- orthorhombic La3As2S [Immm, no. 71]: ML-r²SCAN incompressibility 74 GPa
- orthorhombic CaErCoO4 [Cmcm, no. 63], (010) facet: ML-r²SCAN (remark: 4f levels left out) E_vac − E_VBM 4.4 eV
- single-layer bismuth telluride supported on bismuth(01-12): ML-r2SCAN+rVV10 with HSE06 band edges (remark: this method failed a lab check) n-type Schottky barrier -0.7 eV
- amorphous yttrium aluminum lanthanum silicon oxide (Al/(Y+Al+La+Si) = 0.23, La/(Y+Al+La+Si) = 0.08, Si/(Y+Al+La+Si) = 0.07): an ML model of a learned potential ρ 4.6 g/cc
- orthorhombic Ca2TiO4 [Pnma, no. 62], (010) facet, from the bulk band edges: ML-HSE E_vac − E_VBM 6.7 eV
- a-Ga–Ge–Se–S (11 at.% Ga, 50 at.% Ge, 35 at.% Se and 4 at.% S): ML-r2SCAN+D3 (remark: a learned potential made the glass) predicted band gap excluding tail states 1.4 eV
- orthorhombic Li3PO4 [Pmn21, no. 31], Tm at the Li position (TmLi), Δμ at the growth limit of lowest defect ΔHf: ML-r2SCAN with HSE06 band edges (remark: further charges may be stable) defect formation energy E^f for a mid-gap Fermi level 2.4 eV
- SrSO3 [P21/m], Cl on O's site: ML-r2SCAN with HSE06 band edges (remark: further charges may be stable) (1−/0) level relative to the valence band maximum 3.5 eV
- Ba3In [Pm-3m], (111) surface: ML-r²SCAN work function Φ 2.5 eV
- a-GaScYON (25.9 at.% Ga, 14.7 at.% Sc, 2.6 at.% Y, 40.9 at.% O and 15.9 at.% N): ML-r²SCAN (remark: a learned potential made the glass) energy of formation -2.2 eV/atom
- trigonal PdAlPaO6 [P312, no. 149]: ML-r²SCAN ε∞ 6.3
- amorphous barium silicon hafnium oxide (Si/(Ba+Si+Hf) = 0.32, Hf/(Ba+Si+Hf) = 0.13): ML-r2SCAN+rVV10 (remark: a learned potential made the glass) ρ 5.2 g/cc